Estimated by a model fitted to DFT

| compound | space group | system | method | result |
|---|---|---|---|---|
| cubic scandia | - | (Mg_Sc–Feᵢ) defect complex | surrogate HSE | pair binding energy (energy released on pairing) for (Mg_Sc-Feᵢ)⁺² formed from Mg_Sc⁻¹ + Feᵢ⁺³ 1.41 eV |
| alpha-Al2O3 | R-3c | Fe on Al's site next to a vacancy of Al | ML-estimated HSE | pair binding energy (energy released on pairing) for (Fe_Al-Va_Al)⁻³ formed from Fe_Al⁰ + Va_Al⁻³ 0.39 eV |
| alpha-beryllia | - | (F_O–Nᵢ) defect complex | ML-HSE | pair binding energy (energy released on pairing) for (F_O-Nᵢ)⁺³ formed from F_O⁺¹ + Nᵢ⁺² -1.15 eV |
| InGaZnO4 | P2/m | F on O's site next to La on Zn's site, an ordered alloy | ML-predicted HSE | pair binding energy (energy released on pairing) for (F_O-La_Zn)⁺² formed from F_O⁺¹ + La_Zn⁺¹ -0.19 eV |
| HZO (HfZrO₄) | Pc | (Be_Hf–Te_O) defect complex, long-range-ordered alloy | surrogate HSE | pair binding energy (energy released on pairing) for neutral defects 4.48 eV |
| hexagonal La2O3 | P-3m1 | N on O's site next to interstitial Co | surrogate HSE | pair binding energy (energy released on pairing) for (N_O-Coᵢ)⁺¹ formed from N_O⁻¹ + Coᵢ⁺² 0.82 eV |
| alpha-stannous oxide | P4/nmm | (W_Sn–Va_Sn) defect complex | ML-HSE | pair binding energy (energy released on pairing) for (W_Sn-Va_Sn)⁰ formed from W_Sn⁺² + Va_Sn⁻² 1.24 eV |
| monoclinic zirconium dioxide | - | (Va_Zr–Beᵢ) defect complex | surrogate HSE | pair binding energy (energy released on pairing) for (Va_Zr-Beᵢ)⁰ formed from Va_Zr⁻² + Beᵢ⁺² 3.13 eV |
| wurtzite ZnO | P63mc | Sc on Zn's site next to interstitial C | ML-HSE | pair binding energy (energy released on pairing) for (Sc_Zn-Cᵢ)⁺² formed from Sc_Zn⁺¹ + Cᵢ⁺¹ -0.45 eV |
| h-boron nitride | P6₃/mmc | (Br_N–Sr_B) defect complex | ML-predicted HSE | pair binding energy (energy released on pairing) for (Br_N-Sr_B)⁺¹ formed from Br_N⁺² + Sr_B⁻¹ 3.69 eV |
| diamond cubic silicon | Fd3̄m | (Crᵢ–Nᵢ) defect complex | ML-HSE | pair binding energy (energy released on pairing) for (Crᵢ-Nᵢ)⁰ formed from Crᵢ⁺¹ + Nᵢ⁻¹ 1.89 eV |
| wurtzite gallium(III) nitride | - | (Sn_Ga–Clᵢ) defect complex | ML-estimated HSE | pair binding energy (energy released on pairing) for neutral defects 1.23 eV |